According to ML-r²SCAN, Mo2V3Si4 (P41212) has a bulk modulus under hydrostatic loading of 216 GPa. According to ML-r²SCAN, CeOs2Ti2 (I4/mmm) has a bulk modulus under hydrostatic loading of 147 GPa. At the ML-r2SCAN+rVV10 level, RaGa2Si4Se6S6 (P1) shows a bulk modulus under hydrostatic loading of 29 GPa. At the ML-r²SCAN level, ZnTiO3 (zinc metatitanate) (R-3c) shows a bulk modulus under hydrostatic loading of 220 GPa. According to ML-r2SCAN+U, Cu2Mo2O5 (Pmma) has a bulk modulus under hydrostatic loading of 143 GPa. At the ML-r2SCAN+U+rVV10 level, FrSrHg4F14 (Cmmm) shows a bulk modulus under hydrostatic loading of 46 GPa. According to ML-r²SCAN, ZrB12 (zirconium dodecaboride) (Fm-3m) has a bulk modulus under hydrostatic loading of 246 GPa. According to ML-r²SCAN, BaRhFeP2 (P4mm) has a bulk modulus under hydrostatic loading of 73 GPa. According to ML-r2SCAN+U, Sr3Au2TiO9 (C2) has a bulk modulus under hydrostatic loading of 109 GPa. According to ML-r2SCAN+U, SrZnNiO3 (Cmcm) has a bulk modulus under hydrostatic loading of 113 GPa. At the ML-r²SCAN level, Ta5Tc (C2/m) shows a bulk modulus under hydrostatic loading of 223 GPa. According to ML-r²SCAN, La4Pt3 (R-3m) has a bulk modulus under hydrostatic loading of 57 GPa.